Predictions of a model fitted to DFT.

When glassy Si0.61Y0.26Sc0.1Ti0.03O1.82 is calculated with an ML model of a learned potential, the mass density (ρ) is 3.17 g/cm³.
We ran ML-hybrid DFT (HSE06) on S on Bi's site in NaBiS2 (space group Fdd2) (remark: further charges may be stable) and found that its trap level Et − Ev (1+/0) is 0.54 eV.
When ZrCrSi2SbO10 (space group P-1) is calculated with ML-DFT (r2SCAN), the static dielectric constant ε0 is 10.6.
When P2Te2Se (2L) is calculated with ML-r²SCAN+rVV10 (remark: this method failed a lab check), the work of adhesion is 0.330 J/m2.